At the ML-r²SCAN+rVV10 level, ZnS(10-10) [P63mc] [4H polytype] on top of ZnGeO3(0001) [R-3] shows an interface dipole of 0.6 eV.
At the ML-r²SCAN+rVV10 level, Fe(110) [Im-3m] on top of LaNbO4(010) [C2/c] shows an interface dipole of 1.4 eV.
According to ML-r²SCAN+rVV10, YPt2(110) [Fd-3m] on top of BiVO4(010) [C2/c] has an interface dipole of -1.4 eV.
At the ML-r²SCAN+rVV10 level, LaTaO4(100) [P21/c] on top of LiF(100) [Fm-3m] shows an interface dipole of 0.1 eV.
According to ML-r²SCAN+rVV10, HoTe(100) [Fm-3m] on top of CuGaTe2(110) [I-42d] has an interface dipole of -1.1 eV.
According to ML-r²SCAN+rVV10, Fd-3m Si(110) on P4/nmm NdSF(001) has an interface dipole of 0.3 eV.
At the ML-r²SCAN+rVV10 level, KAgO(101) [I4/mmm] on top of BiTaS4(010) [Pnna] shows an interface dipole of -2.0 eV.
According to ML-r²SCAN+rVV10, GaN(10-10) [P63mc] on top of ScPdSb(100) [F-43m] has an interface dipole of 0.4 eV.